Within ML-HSE06+SOC, the HgCdTe (Hg content 68.75%)–CdMgTe (Cd content 12.5%) heterointerface, (001) orientation, at the in-plane lattice constant of CdTe (remark: this method failed a lab check) is found to have a hole barrier from the first layer into the second of 0.89 eV.
Within ML-r2SCAN+rVV10, tungsten disulfide monolayer supported on tantalum(111) is found to have a unrelaxed work of separation of 1.60 J/m².